compound	space group	system	theory	CBM depth below vacuum [eV]
ordered MgTe$_{0.2}$Se$_{0.8}$	I$\bar{4}$m2, #119	(100) facet, from the bulk band edges	ML-HSE06	3.2